Estimated by a model fitted to DFT

Crystal & Space group & Case & Theory & Remark & Result \\
\hline
Si & - & manganese–germanium complex (Mnᵢ–Ge_Si) & ML-estimated HSE & - & complex binding energy (neutral pair from neutral constituents, > 0 is attractive) 0.02 eV \\
4H-SiC & - & vanadium at the carbon position neighboring aluminum at the silicon position & ML-HSE & - & complex binding energy (Al_Si¹⁻ + vanadium_C²⁺ → (Al_Si–vanadium_C)¹⁺, > 0 is attractive) 1.51 eV \\
corundum (Al₂O₃) & - & niobium–fluorine complex (Nb_Al–F_O) & ML-predicted HSE & shallow levels aren't counted & (1+/0) defect level above the top of the valence band 6.42 eV \\
HfZrO4 & Pc & Ag on Hf's site next to Re on Zr's site, an ordered alloy & surrogate HSE & - & complex binding energy (neutral pair from neutral constituents, > 0 is attractive) 6.5 eV \\
β-Ga₂O₃ & C2/m & antimony–indium complex (Sb_Ga–In_Ga) & estimated HSE & shallow levels aren't counted & (2+/0) defect level above the top of the valence band 3.37 eV \\
ZnO & - & zinc–fluorine complex (Znᵢ–F_O) & ML-HSE & shallow levels aren't counted & (3+/1+) defect level above the top of the valence band 2.13 eV \\
baddeleyite (ZrO₂) & - & vanadium in an interstitial position neighboring boron at the zirconium position & ML-HSE & - & complex binding energy (B_Zr¹⁻ + vanadiumᵢ³⁺ → (B_Zr–vanadiumᵢ)²⁺, > 0 is attractive) 2.48 eV \\
alpha-quartz SiO2 & P3221 & P on Si's site next to interstitial Li & ML-HSE & - & complex binding energy (P_Si¹⁺ + Liᵢ¹⁺ → (P_Si–Liᵢ)²⁺, > 0 is attractive) -1.33 eV \\
m-HfO₂ & - & hafnium divacancy (V_Hf–V_Hf) & estimated HSE & shallow levels aren't counted & (0/2-) defect level above the top of the valence band 1.73 eV \\
GaN & - & oxygen–hafnium complex (O_N–Hf_Ga) & ML-predicted HSE & shallow levels aren't counted & (2+/0) defect level above the top of the valence band 3.06 eV \\
zinc-blende ZnS & F4̄3m & interstitial chlorine (Clᵢ) diffusion, +3 charge state & ML-r²SCAN & - & migration barrier 1.27 eV \\
wurtzite AlN & P63mc & La on Al's site next to Mo on Al's site & ML-HSE & shallow levels aren't counted & (1+/0) defect level below the bottom of the conduction band 2.24 eV \\
BN & F-43m & Hf on B's site next to Zn on B's site & estimated HSE & shallow levels aren't counted & (1-/2-) defect level below the bottom of the conduction band 0.12 eV \\
hexagonal GeO₂ & - & selenium–boron complex (Se_O–B_Ge) & surrogate HSE & shallow levels aren't counted & (0/1-) defect level above the top of the valence band 3 eV \\
rhombohedral LaAlO₃ & R3̄c & cobalt–silver complex (Coᵢ–Ag_Al) & ML-predicted HSE & shallow levels aren't counted & (1+/0) defect level above the top of the valence band 1.51 eV \\
zinc-blende GaAs & F-43m & Cl on As's site next to O on As's site & ML-estimated HSE & shallow levels aren't counted & (3+/1+) defect level above the top of the valence band 0.26 eV \\